Q: What does ML-HSE06 give for the strontium nickel niobium oxide Sr2NiNbO6 (C2/m)?
A: The predicted bandgap is 1.11 eV.

Task: estimate the ML-HSE06+D3 result for RhCdPbSiP4 (I-4).
Answer: predicted bandgap 0.00 eV

Q: What does ML-HSE06 with spin-orbit coupling give for the vanadium yttrium oxide V4Y6O19 (I23)?
A: The predicted bandgap is 4.06 eV.

Q: What does ML-HSE06 give for Mg2As2O5 (P-1)?
A: The predicted bandgap is 4.54 eV.

Q: What does ML-HSE06 give for (BrO)(InF4) (P212121)?
A: The predicted bandgap is 4.45 eV.

Task: estimate the ML-HSE06 result for ammonium dithiocarbamate (Cc).
Answer: predicted bandgap 3.78 eV

Q: What does ML-HSE06 give for Li2V2SbSe6S2 (P3m1)?
A: The predicted bandgap is 0.00 eV.

Task: estimate the ML-HSE06 result for lanthanum nickel manganite (R-3).
Answer: predicted bandgap 2.84 eV

Task: estimate the ML-HSE06 result for CaYInSiTe3 (Cmc21).
Answer: predicted bandgap 0.45 eV

Task: estimate the ML-HSE06 result for BaPdP2O7 (Pnma).
Answer: predicted bandgap 2.86 eV

Q: What does ML-HSE06 give for the yttrium bismuth oxide YBi3O6 (P21/c)?
A: The predicted bandgap is 3.39 eV.

Task: estimate the ML-GW (G₀W₀@r2SCAN) result for cadmium pyrovanadate (P-1).
Answer: predicted bandgap 4.45 eV